Task: estimate the ML-r2SCAN+rVV10 result for monolayer ZrSe2 on Rh(111).
Answer: unrelaxed work of separation 1.6 J/m²